BaSrCu2In4 (space group Amm2) was studied in ML-r²SCAN, where its ε″ (interband, 2 eV) equals 19.8. Within ML-r²SCAN, Au4 Sb3 Sc1 (space group Pm-3m, #221) is found to have an ε″ (interband, 2 eV) of 26.1. Within ML-r²SCAN, Mg2 Si3 Sr4 (space group Pnma, #62) is found to have an ε″ (interband, 2 eV) of 20.8. Within ML-r²SCAN, La1 Ru1 Si1 (space group P1, #1) is found to have an ε″ (interband, 2 eV) of 18.4.